Estimated by a model fitted to DFT

Compound, Theory, Work of separation [J/m²]
R-3m RbPrSe2(10-11) on R-3c AlF3(11-20), ML-r2SCAN+rVV10, 0.66
film of NbB (111) [Cmcm] on Pd (111) [Fm-3m], ML-r2SCAN+rVV10, 4.58